Formula & Symmetry & Theory & Result \\
\hline
Y3InN4 & Amm2 & ML-r²SCAN & binding energy per atom relative to free atoms (SOC included) 5.63 eV atom⁻¹ \\
tetragonal Mn$_2$PtRu & P4/mmm & ML-r²SCAN & imaginary dielectric function ε$_2$ (interband only) at 2 eV 37.2 \\